- LaCuSi2 [Cmcm]: ML-DFT-r2SCAN CIELAB lightness L* 78
- PbAu2(SeO4)4 [Cc]: ML-DFT-r2SCAN cohesion energy calculated with SO coupling 3.3 eV atom⁻¹
- LuAu3O6 [P3121], (0001) face: ML-DFT-r2SCAN estimated Eg,surf 0.9 eV
- Sn(100) on CaCO3(10−14) (calcite structure): ML-r²SCAN+rVV10 equilibrium interfacial distance d0 2.8 Å
- Ag2HgSnTe4 [I-42m], neutral Te vacancy defect, Te-rich conditions: ML-r²SCAN+rVV10 formation energy before geometry optimization 2.3 eV
- LaPdPtIn2 [P4/nmm]: ML-DFT-r2SCAN estimated fundamental gap including spin–orbit effects 0.0 eV
- LaHfO2(AsO4) [Pc]: ML-DFT-r2SCAN minimum phonon thermal conductivity 1.1 W m⁻¹ K⁻¹
- La2TeS4 [I4/m]: ML-r²SCAN+rVV10 phonon cutoff frequency 338 cm-1
- Hf(0001) with a Li(111) overlayer, coincidence cell 2: ML-r²SCAN+rVV10 ΔΦ (Li relative to Hf) -1.7 eV
- KSc2TlIn6OsO12 [P312]: ML-DFT-r2SCAN largest sphere-integrated spin magnetic moment 0.8 μ_B
- RuZn [P4/mmm]: ML-DFT-r2SCAN vibrational Helmholtz free energy at 600 K -149 meV/atom
- YCu7O12 [Im-3]: ML-DFT-r2SCAN stiffness matrix element C11 357 GPa
- SrSeS3 [Pnma]: ML-r²SCAN+rVV10 ZPE 34 meV/atom
- AgHf3Ti6S18 [P-3m1]: ML-DFT-r2SCAN density 4.1 g/cm^3
- Ba2Rh2Au3 [C2/m]: ML-DFT-r2SCAN Re εr at 633 nm wavelength 0
- Nb14WRh [Cmmm]: ML-DFT-r2SCAN R at λ = 550 nm 62 %